Estimates from a network trained on simulations for materials that may not exist (not calculations):

Q: What does ML-DFT (r2SCAN) give for Cu2SiTe2S (space group Cmc21)?
A: The absolute value of the hydrostatic piezoelectric charge coefficient is 2.6 pC/N.

Task: estimate the ML-DFT (r2SCAN) result for AgHgPO4 (space group Pc).
Answer: absolute value of the hydrostatic piezoelectric charge coefficient 2.7 pC/N

Q: What does ML-DFT (r2SCAN) give for BaScSbTePd2 (space group F-43m)?
A: The absolute value of the hydrostatic piezoelectric charge coefficient is 0.0 pC/N.

Q: What does ML-r²SCAN+U and HSE06 give for Sr3PoI2O9 (space group C2)?
A: The absolute value of the hydrostatic piezoelectric charge coefficient is 11.5 pC/N.

Q: What does ML-DFT (r2SCAN) give for RbCeMnS3 (space group P1)?
A: The absolute value of the hydrostatic piezoelectric charge coefficient is 4.7 pC/N.

Q: What does ML-DFT (r2SCAN) give for ZrNiIn (space group F-43m)?
A: The absolute value of the hydrostatic piezoelectric charge coefficient is 0.1 pC/N.

Task: estimate the ML-r²SCAN+rVV10 and r²SCAN result for Mn3Te2S (space group P3m1).
Answer: absolute value of the hydrostatic piezoelectric charge coefficient 1.4 pC/N

Q: What does ML-DFT (r2SCAN) give for CuNiSbS4 (space group Fmm2)?
A: The absolute value of the hydrostatic piezoelectric charge coefficient is 2.5 pC/N.

Task: estimate the ML-r²SCAN+rVV10 and r²SCAN result for Cd4Se3S (space group Cm).
Answer: absolute value of the hydrostatic piezoelectric charge coefficient 0.3 pC/N

Task: estimate the ML-DFT (r2SCAN) result for CaMg3SnN4 (space group Cm).
Answer: absolute value of the hydrostatic piezoelectric charge coefficient 5.8 pC/N

Q: What does ML-DFT (r2SCAN) give for hexagonal dysprosium indate?
A: The absolute value of the hydrostatic piezoelectric charge coefficient is 0.1 pC/N.

Q: What does ML-DFT (r2SCAN) give for Zr2Pt2AlSb (space group I-42d)?
A: The absolute value of the hydrostatic piezoelectric charge coefficient is 0.0 pC/N.

Task: estimate the ML-r²SCAN+rVV10 and r²SCAN result for CdGe3Se4 (space group Pm).
Answer: absolute value of the hydrostatic piezoelectric charge coefficient 9.1 pC/N

Q: What does ML-DFT (r2SCAN) give for BiNb3(VO4)6 (space group R3)?
A: The absolute value of the hydrostatic piezoelectric charge coefficient is 4.6 pC/N.

Q: What does ML-r²SCAN+rVV10 and r²SCAN give for BaAu2SnSe2Te2 (space group Cm)?
A: The absolute value of the hydrostatic piezoelectric charge coefficient is 2.8 pC/N.

Task: estimate the ML-r²SCAN+U and HSE06 result for Ba2TiOF6 (space group P1).
Answer: absolute value of the hydrostatic piezoelectric charge coefficient 6.3 pC/N

Q: What does ML-r²SCAN+rVV10 and r²SCAN give for Cd4TeS3 (space group P-43m)?
A: The absolute value of the hydrostatic piezoelectric charge coefficient is 0.0 pC/N.

Task: estimate the ML-r²SCAN+rVV10 and r²SCAN result for MgZnSe2 (space group I-42d).
Answer: absolute value of the hydrostatic piezoelectric charge coefficient 0.0 pC/N

Task: estimate the ML-DFT (r2SCAN) result for K3LiZrTc3F20 (space group I4mm).
Answer: absolute value of the hydrostatic piezoelectric charge coefficient 0.5 pC/N

Task: estimate the ML-r²SCAN and PBEsol+U result for LuZr4O9 (space group P1).
Answer: absolute value of the hydrostatic piezoelectric charge coefficient 5.0 pC/N

Task: estimate the ML-DFT (r2SCAN) result for SrAl2(PO4)2F2 (space group P212121).
Answer: absolute value of the hydrostatic piezoelectric charge coefficient 0.2 pC/N

Q: What does ML-r²SCAN+rVV10 and r²SCAN give for NH4Be2(AlO3)F2 (space group R3)?
A: The absolute value of the hydrostatic piezoelectric charge coefficient is 3.8 pC/N.

Q: What does ML-DFT (r2SCAN) give for Ra2Sb2AsPO12 (space group P-62m)?
A: The absolute value of the hydrostatic piezoelectric charge coefficient is 0.0 pC/N.

Q: What does ML-DFT (r2SCAN) give for Mg31RuC48 (space group Cm)?
A: The absolute value of the hydrostatic piezoelectric charge coefficient is 1.9 pC/N.